Surrogate-model predictions.

ML-r²SCAN+rVV10 gives the SrF2(111)–Re(0001) interface (remark: this method failed a lab check) an interfacial cleavage energy of 0.55 J/m^2.

ML-r²SCAN+rVV10 with HSE06 band edges predicts that the ZnF2(100)–Au(111) interface has an n-type SBH of 1.29 eV.

an ML model of a dielectric-dependent hybrid + SOC gives the SrSnO3/YScO3 heterojunction, strained to SrHfO3 (001) (remark: this method failed a lab check) an Ec(YScO3) - Ec(SrSnO3) of 2.96 eV.

ML-r2SCAN meta-GGA gives tetragonal SrMgRhZn2 in P4/mmm, No. 123 a Drude plasma energy ħΩ_p of 4.51 eV.

ML-HSE06 hybrid DFT predicts that Na4MnO4 in P-1 has a high-frequency dielectric constant of 2.93.

ML-r²SCAN with HSE06 band edges gives a K_Ba center in trigonal Ba5Ta4O15 in P-3m1, No. 164 (in the growth limit that most favours this defect) (remark: further charges may be stable) a formation energy for EF in the middle of the band gap of -0.07 eV.

ML-r2SCAN meta-GGA predicts that NiNb2V2N3 in Immm has an E_form of -1.03 eV per atom.

ML-HSE06 hybrid DFT gives monoclinic Si11H16N6 in P21, No. 4 an estimated band gap Eg of 3.95 eV.

ML-r2SCAN meta-GGA gives monoclinic CaMgAmNbO6 in Pc, No. 7 an elastic shear modulus of 77 GPa.

ML-r²SCAN+rVV10 predicts that rhombohedral KAgAl2Cl8 in R-3, No. 148 has an effective mass (holes) of 9.6 mₑ.

ML-DFT (PBEsol) predicts that orthorhombic Sc3CrC4 in Immm, No. 71 has a bulk resistivity at room temperature of 65 micro-ohm cm.

ML-r2SCAN meta-GGA predicts that the (10-14) surface of YNi2RhGa4 in R-3m has a WF of 4.08 eV.